Rough figures, taken from calculations and perturbed at random

Formula, Symmetry, Case, Theory, Remark, Result
monoclinic HfO2, P21/c, Nb on Hf's site next to Sr on Hf's site, approximate HSE06, -, binding energy E_b (positive means attraction) for Nb_Hf[−] + Sr_Hf[2−] -> (Nb_Hf–Sr_Hf)[3−] -0.52 eV
monoclinic ZrO2, -, "O-vacancy-assisted migration of O-site S, charge state +2", approximate r²SCAN, -, migration barrier within the (1 0 0) plane 2.08 eV
theta-Al2O3, -, complex formed by an Al monovacancy and a substitutional F impurity at the O site, approximate HSE06, -, binding energy E_b (positive means attraction) for F_O[+] + V_Al[2−] -> (F_O–V_Al)[−] 1.78 eV
4H-SiC, -, complex formed by a C monovacancy and a substitutional F impurity at the C site, approximate HSE06, at or just beyond a band edge in HSE06, (3+/4+) level's depth below the conduction band minimum 3.35 eV